| compound | functional | remark | electron barrier from the first layer into the second [eV] |
|---|---|---|---|
| interface of Sn0.125Si0.875 with Ge0.1875Si0.8125, pseudomorphic on Si0.21875Ge0.78125(001) | ML-HSE06 + spin-orbit coupling | this method failed a lab check | -0.14 |
| interface of In0.75Ga0.25As0.5625P0.4375 with Zn0.125Cd0.25Mg0.625Se, pseudomorphic on Cd0.125Mg0.875Se(110) | ML-HSE06 + spin-orbit coupling | this method failed a lab check | 0.68 |